Surrogate-model predictions

## lanthanum aluminum oxide (LaAlO3) (#167), interstitial Ca (Ca_i) diffusion, rhombohedral, +2 charge state
ML-predicted r2SCAN meta-GGA results
migration barrier: 1.64 eV

## titanium(IV) oxide (TiO2) (#141), interstitial H (H_i) diffusion, anatase, -1 charge state
surrogate r2SCAN meta-GGA results
migration barrier: 0.69 eV

## BeO (P63mc), Ta migration by the interstitial mechanism, wurtzite, charge +3
ML-r2SCAN meta-GGA results
migration barrier: 2.18 eV

## zirconium oxide (ZrO2) (#137), interstitial Ta (Ta_i) diffusion, tetragonal, +3 charge state
estimated r2SCAN meta-GGA results
migration barrier: 2.13 eV

## magnesium monoxide (MgO) (#225), interstitial Cl (Cl_i) diffusion, rock-salt, +3 charge state
ML-r2SCAN meta-GGA results
migration barrier: 1.77 eV

## zinc telluride (ZnTe) (#216), interstitial C (C_i) diffusion, zinc-blende, neutral
surrogate r2SCAN meta-GGA results
migration barrier: 0.71 eV

## Cu2O (Pn-3m), Co migration by the interstitial mechanism, cuprite, charge 0
ML-estimated HSE06 hybrid DFT results
migration barrier: 0.55 eV

## Si3N4 (P63/m), Pd migration by the interstitial mechanism, β-phase, charge +1
ML-HSE06 hybrid DFT results
migration barrier: 0.29 eV

## zinc monoselenide (ZnSe) (#216), interstitial Zr (Zr_i) diffusion, zinc-blende, +1 charge state
ML-predicted r2SCAN meta-GGA results
migration barrier: 1.36 eV

## hafnium dioxide (HfO2) (#14), interstitial C (C_i) diffusion, monoclinic, neutral
ML-estimated r2SCAN meta-GGA results
migration barrier: 2.11 eV

## tungsten(IV) selenide (WSe2) (#194), interstitial Nb (Nb_i) diffusion, bulk 2H, +1 charge state
surrogate HSE06 hybrid DFT results
migration barrier: 1.65 eV

## zinc(II) sulfide (ZnS) (#216), diffusion of the Ni_Zn-V_Zn complex, zinc-blende, -2 charge state
estimated HSE06 hybrid DFT results
migration barrier: 1.44 eV

## aluminium oxide (Al2O3) (#167), interstitial Au (Au_i) diffusion, corundum, +2 charge state
ML-r2SCAN meta-GGA results
migration barrier: 1.87 eV

## elemental silicon (Si) (#227), interstitial Ni (Ni_i) diffusion, diamond-cubic, +1 charge state
estimated HSE06 hybrid DFT results
migration barrier: 0.19 eV

## carborundum (SiC) (#216), diffusion of the Ti_C-V_C complex, 3C, -2 charge state
ML-predicted r2SCAN meta-GGA results
migration barrier: 4.88 eV

## boron monoarsenide (BAs) (#216), interstitial Hf (Hf_i) diffusion, zinc-blende, +2 charge state
surrogate HSE06 hybrid DFT results
migration barrier: 2.74 eV